Approximate values from a learned model for materials that may not exist.

According to ML-r²SCAN+rVV10, bilayer ThSe2 (remark: this method failed a lab check) has a work of separation of 0.309 J/m².
According to ML-r²SCAN+rVV10, bilayer MgMoTeO6 (remark: this method failed a lab check) has a work of separation of 0.513 J/m².
According to ML-r²SCAN+rVV10, the GeI₂ bilayer (remark: this method failed a lab check) has a work of separation of 0.202 J/m².
According to ML-r²SCAN+rVV10, the PtNCl bilayer (remark: this method failed a lab check) has a work of separation of 0.280 J/m².
At the ML-r²SCAN+rVV10 level, the SSb₂Te₄ bilayer (remark: this method failed a lab check) shows a work of separation of 0.328 J/m².
At the ML-r²SCAN+rVV10 level, bilayer Cr3Te4 (remark: this method failed a lab check) shows a work of separation of 0.390 J/m².
According to ML-r²SCAN+rVV10, the CrAgAs₂Se₆ bilayer (remark: this method failed a lab check) has a work of separation of 0.298 J/m².
According to ML-r²SCAN+rVV10, the BiTe₂ bilayer (remark: this method failed a lab check) has a work of separation of 0.355 J/m².